Approximate values from a learned model for real and hypothetical materials.

a-Al-La-O-N (cation ratio Al:La = 67:33, N/(N+O) = 0.35) was studied in ML-r2SCAN+rVV10 (remark: a learned potential made the glass), where its modulus of elasticity equals 119 GPa.

Within ML-r2SCAN+rVV10, a-Zn–Ge–Sb–Se (16 at.% Zn, 12 at.% Ge, 24 at.% Sb and 48 at.% Se) (remark: a learned potential made the glass) is found to have a modulus of elasticity of 28.6 GPa.

Within ML-r2SCAN+rVV10, a-Si-Ta-O-N (cation ratio Si:Ta = 92:8, N/(N+O) = 0.42) (remark: a learned potential made the glass) is found to have a modulus of elasticity of 140 GPa.

Within ML-r2SCAN+rVV10, a-InSnGeAlOx (In:Sn:Ge:Al = 48:25:18:9) (remark: a learned potential made the glass) is found to have a modulus of elasticity of 109 GPa.

a-Fe–B–C (55 at.% Fe, 41 at.% B and 4 at.% C) was studied in ML-r2SCAN (remark: a learned potential made the glass; the modulus is about 15% above a fully relaxed glass's), where its modulus of elasticity equals 235 GPa.

a-Zr-Si-O (cation ratio Zr:Si = 95:5) was studied in ML-r2SCAN+rVV10 (remark: a learned potential made the glass), where its modulus of elasticity equals 137 GPa.

Within ML-r2SCAN+rVV10, a-PbNbHfTeOx (Pb:Nb:Hf:Te = 35:33:20:12) (remark: a learned potential made the glass) is found to have a modulus of elasticity of 54 GPa.

amorphous Si66B27Zr7 oxynitride with 20% N was studied in ML-r2SCAN+rVV10 (remark: a learned potential made the glass), where its modulus of elasticity equals 78 GPa.

Within ML-r2SCAN+rVV10, a-Ge–Te–Se (18 at.% Ge, 60 at.% Te and 22 at.% Se) (remark: a learned potential made the glass) is found to have a modulus of elasticity of 17.7 GPa.

Within ML-r2SCAN+rVV10, amorphous Sb41Ge20Se29S10 (remark: a learned potential made the glass) is found to have a modulus of elasticity of 27.4 GPa.

a-Si-Mg-Zr-B-O-N (cation ratio Si:Mg:Zr:B = 78:11:7:4, N/(N+O) = 0.2) was studied in ML-r2SCAN+rVV10 (remark: a learned potential made the glass), where its modulus of elasticity equals 97 GPa.

Within ML-r2SCAN+rVV10, amorphous Sn53Mo47 oxide (remark: a learned potential made the glass) is found to have a modulus of elasticity of 72 GPa.